However they are worded, all statements below give machine-learned estimates of the named method's results, not calculations or measurements. Some random noise has been added.

Surrogate HSE06 neutral complex binding energy for a defect pair in Sc2O3 with a vacant O site next to the S-on-O substitution: 0.32 eV.
For the neutral complex binding energy for an extra vanadium atom between lattice sites next to the N_i defect in bulk hexagonal BN, the surrogate HSE06 value is 3.7 eV.
Within surrogate HSE06, the complex binding energy (sum of the two neutral formation energies minus that of the neutral pair) for a single Ti interstitial in the first coordination shell of Sb on the O sublattice in In2O3 (Ia-3) comes to 1.7 eV.
The surrogate HSE06 result for the binding energy (neutral pair relative to its separate neutral parts, positive if bound) of a defect pair in bulk 2H-WS2 with Sn on the W sublattice next to a single Mg atom replacing W is 0.9 eV.
The surrogate HSE06 data give the defect binding energy (pair and separate parts all uncharged, positive means bound) for a vacancy on the Sn sublattice and Mn on the Sn sublattice in adjacent positions in the SnO (P4/nmm) lattice as 0.57 eV.
With the surrogate HSE06 functional, the pairwise binding energy for the Hf interstitial and a single Pd atom replacing In side by side in InGaAs2 (P-4m2) (remark: all defects neutral) works out to about 1.60 eV.
Our surrogate HSE06 estimate of the pair dissociation energy (energy needed to split the neutral pair into isolated neutral defects) for the nearest-neighbour pair of an empty As lattice site and the Ti-on-Al substitution in AlAs is about 1.37 eV.
Surrogate HSE06 pair stabilization energy (energy saved by combining two neutral defects into a neutral complex) for substitutional Ga on the B site paired with H at a site normally held by N at nearest-neighbour distance in BN (P63/mmc): 4.5 eV.
The surrogate HSE06 functional places the pair binding energy for zircon, ZrSiO4 containing an empty O lattice site and Te substituting for O as nearest neighbours (remark: all defects neutral) at 1.4 eV.
With surrogate HSE06, the pair binding energy (energy of the isolated neutral defects minus that of the neutral pair) for a defect pair in hafnon, HfSiO4 with Re substituting for Si next to B at a site normally held by Si is about 2.18 eV.
The table lists the surrogate HSE06 association energy (energy released on pairing, with all species neutral) for the B_i defect and a single Mo atom replacing Cu side by side in Cu2O (Pn-3m) as 2.5 eV.
Surrogate HSE06 | the Ca-on-Al substitution directly beside Ru substituting for Al in zinc-blende AlAs | defect-pair binding energy (all species neutral, positive for attraction) | 0.4 eV
Density functional theory with surrogate HSE06 puts the binding energy (cost of moving the two defects far apart, all species neutral) for S occupying one O site adjacent to Ag occupying one Si site in SiO2 at 1.63 eV.
Q: What is the surrogate HSE06 neutral-state binding energy for P at a site normally held by Mo next to an adsorbed Zr atom in monolayer MoS2? A: about 4.1 eV.
